Estimated by a model fitted to DFT

## tetragonal LaCuOSe(102) on a tetragonal ThOS(001) substrate
estimated r²SCAN+rVV10 results
work of separation: 1.01 J/m²

## F-43m BeTe(110) on P-4m2 AlInAs2(100) [zincblende (110)]
estimated r²SCAN+rVV10 results
work of separation: 1.47 J/m²

## tetragonal CuInS2(101) on a rock-salt KF(100) substrate
estimated r²SCAN+rVV10 results
work of separation: 0.24 J/m²

## trigonal ZrTe2(0001) on a rhombohedral Y2C(0001) substrate
estimated r²SCAN+rVV10 results
work of separation: 1.84 J/m²

## orthorhombic BaPd(010) on an orthorhombic PtGe2(010) substrate
estimated r²SCAN+rVV10 results
work of separation: 1.59 J/m²

## Fdd2 Au2O3(010) on Pnma GeSe(001)
estimated r²SCAN+rVV10 results
work of separation: 1.73 J/m²

## cubic LaS(100) on a cubic Fe(110) substrate
estimated r²SCAN+rVV10 results
work of separation: 1.32 J/m²

## cubic ZrRu(111) on a fcc Pd(111) substrate
estimated r²SCAN+rVV10 results
work of separation: 4.37 J/m²

## tetragonal NbP(103) on a hexagonal Cr2AlC(0001) substrate
estimated r²SCAN+rVV10 results
work of separation: 4.36 J/m²

## P63/mmc Zr2InN(0001) on Pmc21 AlGaN2(100) [wurtzite (11-20)]
estimated r²SCAN+rVV10 results
remark: this method failed a lab check: work of separation
work of separation: 3.45 J/m²

## cubic NiMnSb(111) on a rhombohedral SbI3(0001) substrate
estimated r²SCAN+rVV10 results
remark: this method failed a lab check: work of separation
work of separation: 1.03 J/m²

## tetragonal CoPt(101) on a tetragonal NbAs(103) substrate
estimated r²SCAN+rVV10 results
work of separation: 2.74 J/m²